Estimated by a model fitted to DFT

At the ML-predicted DFT-HSE06 level, migration of the N interstitial in silicon carbide (space group P63mc) (4H, q=+3) shows a migration barrier of 1.73 eV.
At the ML-DFT-HSE06 level, vanadium at an interstitial site adjacent to substitutional C on the Ga site in wurtzite gallium nitride shows a binding energy Eb for C_Ga^• + vanadium_i^× → (C_Ga-vanadium_i)^• (positive if bound) of 2.21 eV.
According to ML-estimated DFT-r2SCAN, migration of the Cr interstitial in silicon (space group Fd-3m) (diamond-cubic, q=+1) has a migration barrier of 0.75 eV.
According to ML-predicted DFT-HSE06, the N_i-Li_i associate in monoclinic hafnium oxide (space group P21/c) has a binding energy Eb for neutral pair from neutral constituents (positive if bound) of 3.49 eV.
According to ML-DFT-HSE06, the S_O-C_Cu associate in cuprite cuprous oxide has a binding energy Eb for EF at midgap (positive if bound) of 0.83 eV.
At the ML-predicted DFT-HSE06 level, migration of the Br interstitial in tungsten diselenide (space group P63/mmc) (bulk 2H, q=-1) shows a migration barrier of 1.28 eV.
At the surrogate DFT-HSE06 level, the K_i-Li_Sr associate in tetragonal strontium titanate (space group I4/mcm) shows a binding energy Eb for Li_Sr′ + K_i^• → (Li_Sr-K_i)^× (positive if bound) of 0.47 eV.
At the surrogate DFT-HSE06 level, the Zr_La-Sb_La associate in hexagonal lanthanum oxide (space group P-3m1) (remark: shallow levels aren't counted) shows an ε(+1/-1) − Ev of 4.06 eV.
At the estimated DFT-r2SCAN level, migration of the Mn interstitial in titanium dioxide (space group I41/amd) (anatase, q=+2) shows a migration barrier of 0.79 eV.
According to ML-predicted DFT-HSE06, the Sn_Al-S_N associate in w-aluminum nitride has a binding energy Eb for neutral pair from neutral constituents (positive if bound) of 2.07 eV.
At the ML-predicted DFT-HSE06 level, the Ni_i-Sb_Ga associate in zinc blende gallium antimonide (remark: shallow levels aren't counted) shows an ε(+1/0) − Ev of 0.47 eV.
According to ML-estimated DFT-HSE06, the Li_i-Y_Zr associate in baddeleyite (zirconia) has a binding energy Eb for Fermi level at the host's own trapped hole's level (positive if bound) of 0.03 eV.
At the surrogate DFT-HSE06 level, the Be_i-Mg_Ga associate in beta-gallium oxide shows a binding energy Eb for Mg_Ga′ + Be_i^•• → (Mg_Ga-Be_i)^• (positive if bound) of 1.16 eV.
At the estimated DFT-HSE06 level, the Y_Si-Na_Hf associate in zircon-type hafnium silicate (remark: shallow levels aren't counted) shows an ε(+1/-1) − Ev of 0.94 eV.
At the ML-estimated DFT-HSE06 level, the Mo_In-Lu_In associate in c-indium oxide (remark: shallow levels aren't counted) shows an ε(+2/+1) − Ev of 2.34 eV.
At the ML-predicted DFT-HSE06 level, the Zn_Al-W_Al associate in rhombohedral lanthanum aluminate (space group R-3c) (remark: shallow levels aren't counted) shows an ε(-1/-2) − Ev of 5.19 eV.
According to ML-DFT-HSE06, the Se_P-Mn_Ga associate in 3C-gallium phosphide has a binding energy Eb for Mn_Ga′ + Se_P^• → (Mn_Ga-Se_P)^× (positive if bound) of 0.72 eV.
According to ML-DFT-HSE06, the Mn_Sn-Cl_O associate in tetragonal tin monoxide has a binding energy Eb for neutral pair from neutral constituents (positive if bound) of 0.57 eV.
At the estimated DFT-HSE06 level, the Ta_Sn-S_O associate in tetragonal rutile tin dioxide (remark: shallow levels aren't counted) shows an ε(+7/+5) − Ev of 0.49 eV.
At the ML-DFT-r2SCAN level, Hf migration by the vacancy mechanism in TiC (space group Fm-3m) (rock-salt, on Ti's site, paired with a vacancy of Ti) shows a migration barrier of 5.26 eV.
At the ML-DFT-HSE06 level, Hf on Ga's site next to Zn on Ga's site in CuAu-I ordered InGaAs2 (space group P-4m2) (an ordered alloy) shows a binding energy Eb for EF at the CBM (positive if bound) of 0.29 eV.
At the ML-estimated DFT-HSE06 level, the Mg_Ce-Li_Ce associate in fluorite ceria shows a binding energy Eb for Li_Ce^× + Mg_Ce^× → (Li_Ce-Mg_Ce)^× (positive if bound) of 1.28 eV.
According to ML-predicted DFT-HSE06, the Cl_i-Be_B associate in c-boron nitride has a binding energy Eb for Be_B′ + Cl_i^× → (Be_B-Cl_i)′ (positive if bound) of 0.7 eV.
According to ML-DFT-HSE06, the Ti_Mg-Ag_Mg associate in B1 magnesium oxide (remark: shallow levels aren't counted) has an ε(0/-1) − Ev of 5.39 eV.